Rough figures, taken from calculations and perturbed at random

Compound	Case	Method	Long-range migration barrier (in all three dimensions) [eV]
GaAs	Au_int with charge +1, zinc-blende	approximate r2SCAN	0.08